Estimated by a model fitted to DFT

{"compound": "Ba2SnO4 (001) (I4/mmm)/Ag2SiS3 (001) (P21/c) stack", "method": "ML-predicted r2SCAN+rVV10", "interfacial work of separation [J/m2]": 0.6}